Al, single silver impurity atom; ML-r²SCAN; heat of solution from its element 0.2 eV
Cu, single yttrium impurity atom; ML-r²SCAN; heat of solution from its element 1.1 eV
Cr (Im-3m), dilute Mn solute; ML-r²SCAN; heat of solution from its element 0.3 eV